ordered Gd2As0.5P0.5Po [P2/m] | ML-r²SCAN+rVV10 | bulk modulus: 69 GPa